Estimated by a model fitted to DFT

When P-31m Ta2N(0001) on P63/mmc Lu(0001) is calculated with surrogate r2SCAN+rVV10, the work of separation is 3.94 J/m².
When BaTiF6(01-12) covered by NiAl(110) is calculated with surrogate r2SCAN+rVV10 (remark: this method failed a lab check: work of separation), the work of separation is 0.59 J/m².